Estimates for ideal, clean interfaces

a TmTl(111)/HgIn(11-20) junction was studied in estimated r2SCAN+rVV10, where its interface separation energy equals 1.98 J m-2.
a MgAu(100)/Sr3SnO(100) junction was studied in estimated r2SCAN+rVV10, where its interface separation energy equals 1.74 J m-2.